Estimated by a model fitted to DFT

Al on Hf's site next to Zn on Hf's site in Hf0.5Zr0.5O2 in hafnia's polar orthorhombic form, with Hf and Zr in alternate (001) planes was studied in ML-estimated HSE06, where its Fermi-level-dependent binding energy at mid-gap equals 0.03 eV.
A complex of a Ge atom occupying a C site and substitutional Mg on the Si sublattice in 4H-SiC was studied in ML-estimated HSE06 (remark: shallow levels aren't counted), where its transition level above valence band (+2/+1) equals 0.45 eV.
Within estimated HSE06, substitutional Sr on the Zr site adjacent to a vacant Zr site in monoclinic ZrO2 (P21/c) (remark: shallow levels aren't counted) is found to have a transition level below conduction band (-4/-6) of 2.42 eV.
Mo_i(+4) in TiO2 (I41/amd) (anatase) was studied in ML-HSE06, where its migration enthalpy equals 1.73 eV.
A Te_Si substitution paired with interstitial Na in silicon was studied in ML-estimated HSE06, where its binding energy of the pair in charge state +2 equals -0.23 eV.
Within estimated HSE06, the nearest-neighbour pair of substitutional Ga on the Al site and the Mo_Al substitutional defect in α-Al2O3 is found to have a complex binding energy for total charge 0 of 0.02 eV.
Within ML-estimated HSE06, a nearest-neighbor pair of Mg on the Zn site and In in place of one Zn atom in wurtzite ZnO (P63mc) is found to have a fixed-charge binding energy for In_Zn(+1) + Mg_Zn(0) → In_Zn–Mg_Zn(+1) of -0.01 eV.
Within estimated HSE06, the +3 state of interstitial Ta atoms in ZnSe (zinc-blende) is found to have an activation energy for migration of 1.38 eV.
Yttrium on the hafnium site beside a B_Hf substitution in monoclinic HfO2 was studied in ML-predicted HSE06 (remark: shallow levels aren't counted), where its 0/-2 level, VBM-referenced equals 1.4 eV.
Na on Ca's site next to Sc on Ca's site in fluorite CaF2 was studied in ML-HSE06, where its binding energy (positive if they attract) (between neutral defects) equals 7.47 eV.
Na on Al's site next to interstitial H in zinc-blende AlAs was studied in ML-HSE06 (remark: shallow levels aren't counted), where its transition level above valence band (-1/-3) equals 2.07 eV.
Within ML-estimated HSE06, a single Cr interstitial as a nearest neighbour of substitutional Be on the In site in bixbyite In2O3 (Ia-3) (remark: shallow levels aren't counted) is found to have a +3/+2 level, VBM-referenced of 0.38 eV.
A Ta_Sc substitution paired with a vacant O site in bixbyite Sc2O3 was studied in ML-HSE06, where its binding energy of the complex formed via Ta_Sc(0) + v_O(0) → Ta_Sc–v_O(0) equals 0.75 eV.
Within ML-estimated HSE06, one Ni atom in an interstitial position as a nearest neighbour of one Ca atom in place of a host Ga atom in β-Ga2O3 is found to have an energy gain upon Ca_Ga(0) + Ni_i(+2) → Ca_Ga–Ni_i(+2) of 0.52 eV.
Al on Si's site next to Na on Si's site in α-quartz SiO2 (P3221) was studied in surrogate HSE06 (remark: shallow levels aren't counted), where its transition level above valence band (-1/-2) equals 2.94 eV.
Within surrogate r2SCAN, Ga on interstitial sites, q = +1 in wurtzite BeO is found to have a migration energy of 0.84 eV.